Machine-learning estimates, not calculations

HfO2 in Pca21, Al on Hf's site next to Se on O's site; estimated hybrid DFT (HSE06); E_bind (> 0 is attractive) for Fermi level at the host's own trapped hole's level 2.99 eV
zinc-blende InP in F-43m, As on In's site next to Ga on In's site; surrogate hybrid DFT (HSE06); E_bind (> 0 is attractive) for As_{In}[2+] + Ga_{In}[0] -> (As_{In}–Ga_{In})[2+] 0.01 eV
MgO, vanadium at an interstitial site next to a C atom occupying a Mg lattice site; surrogate hybrid DFT (HSE06); E_bind (> 0 is attractive) for C_{Mg}[-] + vanadium_{i}[+] -> (C_{Mg}–vanadium_{i})[0] 3.95 eV
bixbyite In2O3, Ca_{In}-C_{In}; ML-hybrid DFT (HSE06); E_bind (> 0 is attractive) for Fermi level at the host's own trapped hole's level 0.94 eV
theta-Al2O3, K_{i}-V_{O}; surrogate hybrid DFT (HSE06); E_bind (> 0 is attractive) for EF at midgap 0.52 eV
GaN, Ti_{Ga}-C_{N}; ML-hybrid DFT (HSE06); E_bind (> 0 is attractive) for C_{N}[-] + Ti_{Ga}[+] -> (C_{N}–Ti_{Ga})[0] 0.75 eV
InGaZnO4 in P2/m, no. 10, Te_{O}-Sr_{Ga}, ordered alloy phase; ML-estimated hybrid DFT (HSE06); E_bind (> 0 is attractive) for neutral defects 1.34 eV
α-quartz SiO2, K_{i}-O_{Si}; surrogate hybrid DFT (HSE06); E_bind (> 0 is attractive) for O_{Si}[-] + K_{i}[+] -> (O_{Si}–K_{i})[0] 2.92 eV